| Compound | Symmetry | Case | Method | Result |
|---|---|---|---|---|
| V4Si | C2/c | - | ML-DFT-r2SCAN | net spin moment 0.001 μB per atom |
| Mn2IrGe2 | I4_1/amd | - | ML-DFT-r2SCAN | net spin moment 0.002 μB per atom |
| Sc3Ge2B2 | P2_1/m | - | ML-r2SCAN+rVV10 | bulk modulus (K) 110 GPa |
| Sc5TiIn6 | Immm | - | ML-DFT-r2SCAN | elastic anisotropy (universal index) 0.53 |
| Co2RhGa3 | P4/mmm | - | ML-DFT-r2SCAN | dielectric loss factor ε″ at 633 nm wavelength 16.7 |
| Ba5CuIn4 | P4/mmm | - | ML-DFT-r2SCAN | bulk modulus (K) 25 GPa |
| UAlTl4GaS7 | P1 | - | ML-r2SCAN+rVV10 | DOS effective mass m*_DOS (holes) 7.9 m0 |
| Sr2Fe5Mo4 | Fmmm | - | ML-DFT-r2SCAN | degree of spin polarization of the current 11 % |
| Hf2Mg3Ti4Nb3N12 | Pmm2 | - | ML-DFT-r2SCAN | net spin moment 0.000 μB per atom |
| PtSb3 | R-3m | - | ML-r2SCAN+rVV10 | plasma frequency along the direction where it is lowest 4.20 eV |
| IrAsS | Pca21 | - | ML-DFT-r2SCAN | linear pressure coefficient of E_g 3 meV/GPa |
| CsCeZnTe3 | Cmcm | at 300 K | ML-r2SCAN+rVV10 | median relaxation time of heat-carrying phonons 9.8 ps |
| Sr8Bi9Pd36Pt4 | P-3m1 | - | ML-DFT-r2SCAN | ε_2 at 5 eV excluding the intraband (Drude) term 5.64 |
| MnAlF6 | P-1 | - | ML-r2SCAN shifted to the HSE06 gap | static refractive index n(0) 1.484 |
| RhGeTe3 | P2_1/m | - | ML-r2SCAN+rVV10 | dip reflectance 49.1 % |
| Pb4ZrGe3O12 | I4mm | - | ML-r2SCAN shifted to the HSE06 gap | direct absorption onset at α = 1 μm⁻¹ 4.13 eV |